Neural-network predictions for materials that may not exist (not calculations).

ML-r²SCAN+rVV10 run on interface between K(110) and OsB₂(210) (remark: this method failed a lab check) finished: work of separation W_sep = 1.52 J/m^2